Estimates, from a fitted model

Each compound, then its ML-estimated energy gap [eV]
As4PbAl3: 1.21
Cd4SnS6Cu0.0005Mn0.0045: 2.20
Sb1.2Bi0.8Te3: 0.15
Ba3Er2(PSe4)4: 2.17
Ba3Ni2Sb2Te3O14: 3.01
ErIn3C3: 1.05
Ba2CaN2: 1.41
Na2Ga2Ge0.95Si0.05S6: 3.31
AlTlS2: 2.74
Ba4Zr2PtO10: 2.69
Ag1.92Li0.08ZnAlF7 (Imma, no. 74): 4.68
GaCl2F: 5.91
In7Sb3As4: 0.13
TlS7BiSb2 (P21/c): 1.41
WP2C6H18Br4: 2.72
LiFeSe: 0.89
Ba3In2(VO4)4: 2.74
EuCu2GeTe4: 1.02
FeAg0.8Cu0.2Se2: 0.26
Rb2LiTbBr6 (I4/m, no. 87): 5.50
Li0.92Na0.08InO2: 4.12
C3Sc(PO4)2 (C2/m): 4.99
Zn0.92V0.08F2: 5.93
TlAgS2: 1.31
Rb2KEuCl6: 3.00
RbTmGeS0.5Se3.5: 2.16
Cd3As1.77P0.23: 0.15
Sn5Te0.06S3.94Se: 1.01
TbV2BO8: 3.24
AgLa9(Cd2O9)2: 3.82
Ga1.31HgIn0.69Se4: 1.81
Mn1.6Ba2Sb2Ru0.4O: 0.42